Q: What does ML-r²SCAN+U shifted to the HSE06 gap give for triple perovskite barium nickel niobate?
A: The estimated absorption onset energy minus bandgap is 0.320 eV.

Task: estimate the ML-r²SCAN+U result for BaCa3Mn2O8 in P4mm.
Answer: d ln M/d ln V 0.45

Q: What does ML-r²SCAN + SOC give for Ca9In10Si12O48 in Pca21, no. 29?
A: The spin-orbit-induced spin splitting in the conduction band is 0.0 meV.

Q: What does ML-r²SCAN+rVV10 give for C6H4BrHgBiO2 in C2/c, no. 15?
A: The energy distance from the lowest conduction band to the next is 0.02 eV.